Approximate values from a learned model for possibly hypothetical materials (not simulated directly):

crystal, symmetry, functional, remark, result
W(110) on LaScO3(010) (orthorhombic perovskite structure), -, ML-r²SCAN+rVV10, this method failed a lab check, work of separation 1.84 J/m²
In₀.₂₅Al₀.₂₅Ga₀.₅As₀.₇₅P₀.₂₅/InₓGa₁₋ₓSb (x = 0.5625) heterojunction on a (001) GaAs substrate, -, ML-HSE06+SOC, this method failed a lab check, electron barrier from the first layer into the second -0.30 eV
CuZn₂WS₆, No. 14, ML-r2SCAN, -, hole mass 2.35 m_e
BiInO₃/AgNbO₃ heterojunction on a (001) BiScO₃ substrate, -, an ML model of a dielectric-dependent hybrid+SOC, this method failed a lab check, hole barrier from the first layer into the second -0.10 eV
NaInS₂(10-14) covered by Cu₂WS₄(001), -, ML-r²SCAN+rVV10, this method failed a lab check, work of separation 0.31 J/m²
CuAu(101)/orthorhombic perovskite-structured LaGaO₃(010) stack, -, ML-r²SCAN+rVV10 with HSE06 band edges, -, electron barrier 3.16 eV
In2Ru2O3F9, P-1, ML-r2SCAN, -, electronic permittivity 4.72
monolayer BiOI on Tl(10-10), -, ML-r²SCAN+rVV10 with HSE06 band edges, this method failed a lab check, electron barrier -0.54 eV
Ca₃YBi₁₂, No. 167, ML-PBEsol+SOC, -, resistivity at 300 K 82 μΩ cm
"film of crystalline NbTiN₂ on ZrO₂, with 2 interfacial O atoms per nm²", -, ML-r2SCAN, a learned potential made the glass; this method failed a lab check, effective work function 4.19 eV
lanthanum orthoniobate, No. 1, ML-HSE06, -, electronic permittivity 4.36
BaBe₃O₄(11-24), No. 190, an ML model of the study of adsorption in HSE06+D4 (starting from r²SCAN's structures), -, adsorption energy of Cl by HSE06+D4 -0.48 eV